{"formula": "YAlWO6 (yttrium aluminum tungsten oxide)", "sg": "P-31c, #163", "xc": "ML-r2SCAN", "static dielectric constant": 22.9}
{"formula": "Ni2Cu2LaSrN2", "sg": "P4mm, #99", "xc": "ML-r2SCAN", "formation energy [eV/atom]": -0.50}
{"formula": "C16H19ClO2S", "sg": "P-1", "xc": "ML-r²SCAN+rVV10", "hole mass [m_e]": 11.2}
{"formula": "intermetallic Hg2GaAl4", "sg": "R-3m, #166", "xc": "ML-r2SCAN", "shear modulus [GPa]": 15.4}
{"formula": "RbSmS2 (rubidium samarium sulfide)", "sg": "R-3m, #166", "xc": "ML-r²SCAN+rVV10", "mean electron effective mass [m_e]": 0.55}
{"formula": "Cs3AgZn2As2 (cesium silver zinc arsenide)", "sg": "C2/m, #12", "xc": "ML-r²SCAN+rVV10", "predicted band gap [eV]": 1.13}
{"formula": "Nb3Ir/ZnO (0001) interface", "xc": "ML-r2SCAN", "interface energy [J/m²]": -1.14}
{"formula": "NaTaO3/Ba0.5Pb0.5Sn0.5Ti0.5O3 on Sr0.5Pb0.5ZrO3(001)", "xc": "an ML model of a dielectric-dependent hybrid with spin–orbit coupling", "remark": "this method failed a lab check", "hole barrier from the first layer into the second [eV]": -0.22}
{"formula": "ZnAl2Se2S2", "sg": "R-3m", "case": "(0001) surface", "xc": "ML-r²SCAN+rVV10", "surface energy [J/m2]": 0.12}
{"formula": "P-1 Fe3Al2Si3(001) on I-42d MgGeAs2(110)", "xc": "ML-r²SCAN+rVV10 with HSE06 band edges", "valence offset (film less substrate) [eV]": 0.52}
{"formula": "film of Cu3Au (111) on B-terminated VB2 (0001)", "xc": "ML-r²SCAN+rVV10", "remark": "this method failed a lab check", "work of separation [J/m²]": 3.11}
{"formula": "intermetallic AuZn", "sg": "P4/mmm, #123", "case": "(101) surface plane", "xc": "ML-r2SCAN", "adsorption energy of F by r2SCAN [eV]": -0.50}